Predictions of a model fitted to DFT (not calculations):

When a Cu_Mg center in rhombohedral Al2MgS4 [R-3m] (growth conditions giving the lowest defect formation energy) is calculated with ML-r2SCAN+rVV10 with HSE06 band edges (remark: further charges may be stable), the formation energy with Fermi level in mid gap is 0.6 eV.